Rb4Mg6Zn2PoO12 in No. 1 | ML-r²SCAN+rVV10 | hole effective mass: 6 m_e
Li2CaMnFeF8 in Imma | ML-r²SCAN+U | hole effective mass: 24 m_e
PtRhTaO6 in P-31c | ML-r²SCAN | hole effective mass: 3.0 m_e
LiPO3 in No. 132 | ML-r²SCAN | hole effective mass: 4 m_e